# Approximate values from a learned model for real and hypothetical materials

Within ML-r2SCAN, Al in dilute solid solution in Pd in Fm-3m is found to have a solution energy relative to the elemental solute of -2.7 eV.

Ge in dilute solid solution in fcc Au was studied in ML-r2SCAN, where its solution energy relative to the elemental solute equals 0.6 eV.